# Predictions of a model fitted to DFT for possibly hypothetical materials

When the (110) orthorhombic ordered ZnSe₀.₇₅Te₀.₂₅ surface (space group Pmn2₁) is calculated with ML-r2SCAN+rVV10, the ionization energy is 5.8 eV.

We ran ML-DFT (r2SCAN) on the (100) orthorhombic BeCN₂ surface (space group Pca2₁) and found that its ionization energy is 6.1 eV.

We ran ML-DFT (r2SCAN) on the (311) surface of Pb2MgPd3O6 (space group Fmmm) and found that its ionization energy is 4.6 eV.

We ran ML-r2SCAN+rVV10 on the (102) tetragonal CuTmOSe surface (space group P4/nmm) (remark: 4f levels left out) and found that its ionization energy is 3.9 eV.

We ran ML-DFT (r2SCAN) on the (011̄2) rhombohedral BiCs₆B₂Sb₃Se₁₂ surface (space group R3̄c) and found that its ionization energy is 4.3 eV.

When the (111) orthorhombic MgBi₂O₄ surface (space group Fddd) is calculated with ML-DFT (r2SCAN), the ionization energy is 4.7 eV.

We ran ML-r2SCAN+rVV10 on the (001) tetragonal BiMgK surface (space group P4/nmm) and found that its ionization energy is 2.4 eV.

We ran ML-DFT (r2SCAN) on the (101) tetragonal Mg₂LaPN₄ surface (space group I4̄2m) and found that its ionization energy is 2.8 eV.

When the (100) tetragonal GeAs₂Se₄ surface (space group P4₂/m) is calculated with ML-r2SCAN+rVV10, the ionization energy is 5.4 eV.

When the (110) surface of Pb2CaMoO6 (space group Fm-3m) is calculated with ML-r2SCAN+rVV10, the ionization energy is 5.7 eV.

We ran ML-DFT (r2SCAN) on the (001) orthorhombic RhBiSe surface (space group Pbca) and found that its ionization energy is 5.0 eV.

When the (112) tetragonal CuNa₂O₄ surface (space group I4₁/a) is calculated with ML-r2SCAN+U+rVV10, the ionization energy is 5.3 eV.

When the (100) orthorhombic MoSmN₃ surface (space group Pna2₁) is calculated with ML-DFT (r2SCAN) (remark: 4f levels left out), the ionization energy is 5.6 eV.

We ran ML-DFT (r2SCAN) on the (001) orthorhombic Mg₃SiBr₂ surface (space group Immm) and found that its ionization energy is 4.0 eV.

We ran ML-r2SCAN+rVV10 on the (010) triclinic ZnN₂H₄Te surface (space group P1) and found that its ionization energy is 4.7 eV.

When the (102) tetragonal Y₃Ca₄Li₃Ba₂Si₆ surface (space group I4̄2m) is calculated with ML-DFT (r2SCAN), the ionization energy is 2.8 eV.

We ran ML-DFT (r2SCAN) on the (011̄2) rhombohedral AgScSe₂ surface (space group R3̄m) and found that its ionization energy is 5.8 eV.

We ran ML-DFT (r2SCAN) on the (213̄4) rhombohedral SrKI₃ surface (space group R3̄) and found that its ionization energy is 6.2 eV.

When the (10-10) surface of Y6MnSi2S14 (space group P3) is calculated with ML-DFT (r2SCAN), the ionization energy is 5.2 eV.

When the (022̄1) rhombohedral InMnI₃ surface (space group R3̄) is calculated with ML-r2SCAN+U+rVV10, the ionization energy is 5.6 eV.

We ran ML-DFT (r2SCAN) on the (010) surface of NaZr2N3 (space group Fddd) and found that its ionization energy is 4.0 eV.

We ran ML-DFT (r2SCAN) on the (011) orthorhombic AgHoBaTe₃ surface (space group Cmcm) (remark: 4f levels left out) and found that its ionization energy is 5.1 eV.

We ran ML-r2SCAN+rVV10 on the (111) monoclinic BiLaCaSrO₆ surface (space group Pc) and found that its ionization energy is 5.4 eV.

We ran ML-DFT (r2SCAN) on the (201) monoclinic VLi₃Te₄ surface (space group C2/c) and found that its ionization energy is 5.1 eV.

When the (22-1) surface of Th3MgHgPt6S14 (space group C2/c) is calculated with ML-r2SCAN+rVV10, the ionization energy is 5.2 eV.

When the (150) surface of Cs2TiS3 (space group Cmcm) is calculated with ML-DFT (r2SCAN), the ionization energy is 4.4 eV.

When the (001) tetragonal TaAlTeO₆ surface (space group P4/mcc) is calculated with ML-r2SCAN+rVV10, the ionization energy is 6.2 eV.

When the (101̄1) trigonal CrCoRb₂Se₄ surface (space group P3̄1m) is calculated with ML-DFT (r2SCAN), the ionization energy is 3.6 eV.

When the (130) orthorhombic GaCd₂AsS₂ surface (space group Cmc2₁) is calculated with ML-r2SCAN+rVV10, the ionization energy is 5.8 eV.

We ran ML-DFT (r2SCAN) on the (100) monoclinic Cs₂Ge₆O₁₃ surface (space group C2/m) and found that its ionization energy is 5.7 eV.

We ran ML-r2SCAN+rVV10 on the (100) monoclinic IrSnSe surface (space group P2₁/c) and found that its ionization energy is 5.2 eV.

We ran ML-DFT (r2SCAN) on the (010) monoclinic TaTlF₆ surface (space group P2/c) and found that its ionization energy is 8.3 eV.